Surrogate-model predictions for known or invented materials:

iron arsenide in P6_3/mmc by ML-r2SCAN → plasma frequency 2.51 eV
Cu4Co4Al3 in I4/mmm by ML-r2SCAN → plasma frequency 4.74 eV
InMg3Ir in P2_1/m by ML-r2SCAN → plasma frequency 4.36 eV
La3Ag2Pa in P4/mmm by ML-r2SCAN → plasma frequency 3.47 eV